{"compound": "zinc telluride–Zn₀.₀₆₂₅Mg₀.₉₃₇₅S₀.₄₃₇₅Te₀.₅₆₂₅ heterointerface (substrate: ZnTe(001))", "method": "ML-HSE06 + SOC", "remark": "this method failed a lab check", "barrier height for electrons going from ZnTe to Zn₀.₀₆₂₅Mg₀.₉₃₇₅S₀.₄₃₇₅Te₀.₅₆₂₅ [eV]": -0.07}
{"compound": "In0.5Al0.5P/In0.4375Al0.5Ga0.0625As on InP(001)", "method": "ML-HSE06 + SOC", "remark": "this method failed a lab check", "barrier height for electrons going from In₀.₅Al₀.₅P to In₀.₄₃₇₅Al₀.₅Ga₀.₀₆₂₅As [eV]": -0.09}
{"compound": "InAlP (In content 25%)–GaAsP (P content 50%) heterointerface (substrate: GaAs₀.₅P₀.₅(001))", "method": "ML-HSE06 + SOC", "remark": "this method failed a lab check", "barrier height for electrons going from In₀.₂₅Al₀.₇₅P to GaAs₀.₅P₀.₅ [eV]": 0.48}
{"compound": "MgSSe (Se content 6.25%)–AlGaAs (Al content 37.5%) heterointerface (substrate: GaAs(001))", "method": "ML-HSE06 + SOC", "remark": "this method failed a lab check", "barrier height for electrons going from MgS₀.₉₃₇₅Se₀.₀₆₂₅ to Al₀.₃₇₅Ga₀.₆₂₅As [eV]": -0.11}
{"compound": "In0.9375Al0.0625P/In0.1875Al0.8125As0.5625Sb0.4375 on In0.625Al0.375As(001)", "method": "ML-HSE06 + SOC", "remark": "this method failed a lab check", "barrier height for electrons going from In₀.₉₃₇₅Al₀.₀₆₂₅P to In₀.₁₈₇₅Al₀.₈₁₂₅As₀.₅₆₂₅Sb₀.₄₃₇₅ [eV]": 0.63}
{"compound": "AlGaSb (Al content 37.5%)–InAlSb (In content 18.75%) heterointerface (substrate: AlSb(001))", "method": "ML-HSE06 + SOC", "remark": "this method failed a lab check", "barrier height for electrons going from Al₀.₃₇₅Ga₀.₆₂₅Sb to In₀.₁₈₇₅Al₀.₈₁₂₅Sb [eV]": 0.27}
{"compound": "aluminum phosphide–In₀.₀₆₂₅Ga₀.₉₃₇₅P₀.₇₅Sb₀.₂₅ heterointerface (substrate: GaAs(110))", "method": "ML-HSE06 + SOC", "remark": "this method failed a lab check", "barrier height for electrons going from AlP to In₀.₀₆₂₅Ga₀.₉₃₇₅P₀.₇₅Sb₀.₂₅ [eV]": 0.50}
{"compound": "In₀.₁₂₅Al₀.₈₇₅As₀.₀₆₂₅Sb₀.₉₃₇₅–In₀.₅₆₂₅Ga₀.₄₃₇₅As₀.₁₂₅P₀.₅₆₂₅Sb₀.₃₁₂₅ heterointerface (substrate: GaSb(110))", "method": "ML-HSE06 + SOC", "remark": "this method failed a lab check", "barrier height for electrons going from In₀.₁₂₅Al₀.₈₇₅As₀.₀₆₂₅Sb₀.₉₃₇₅ to In₀.₅₆₂₅Ga₀.₄₃₇₅As₀.₁₂₅P₀.₅₆₂₅Sb₀.₃₁₂₅ [eV]": -1.06}
{"compound": "GaAsP (P content 18.75%)–In₀.₁₂₅Al₀.₆₈₇₅Ga₀.₁₈₇₅As heterointerface (substrate: GaAs(110))", "method": "ML-HSE06 + SOC", "remark": "this method failed a lab check", "barrier height for electrons going from GaAs₀.₈₁₂₅P₀.₁₈₇₅ to In₀.₁₂₅Al₀.₆₈₇₅Ga₀.₁₈₇₅As [eV]": 0.14}
{"compound": "Al₀.₈₇₅Ga₀.₁₂₅As₀.₉₃₇₅Sb₀.₀₆₂₅–In₀.₃₁₂₅Al₀.₆₈₇₅As₀.₅Sb₀.₅ heterointerface (substrate: InP(001))", "method": "ML-HSE06 + SOC", "remark": "this method failed a lab check", "barrier height for electrons going from Al₀.₈₇₅Ga₀.₁₂₅As₀.₉₃₇₅Sb₀.₀₆₂₅ to In₀.₃₁₂₅Al₀.₆₈₇₅As₀.₅Sb₀.₅ [eV]": 0.33}
{"compound": "In₀.₀₆₂₅Al₀.₀₆₂₅Ga₀.₈₇₅As₀.₉₃₇₅Sb₀.₀₆₂₅–In₀.₁₂₅Al₀.₆₈₇₅Ga₀.₁₈₇₅As heterointerface (substrate: GaAs(001))", "method": "ML-HSE06 + SOC", "remark": "this method failed a lab check", "barrier height for electrons going from In₀.₀₆₂₅Al₀.₀₆₂₅Ga₀.₈₇₅As₀.₉₃₇₅Sb₀.₀₆₂₅ to In₀.₁₂₅Al₀.₆₈₇₅Ga₀.₁₈₇₅As [eV]": 0.29}
{"compound": "In₀.₈₇₅Al₀.₀₆₂₅Ga₀.₀₆₂₅As–InAsP (P content 31.25%) heterointerface (substrate: InP(110))", "method": "ML-HSE06 + SOC", "remark": "this method failed a lab check", "barrier height for electrons going from In₀.₈₇₅Al₀.₀₆₂₅Ga₀.₀₆₂₅As to InAs₀.₆₈₇₅P₀.₃₁₂₅ [eV]": 0.05}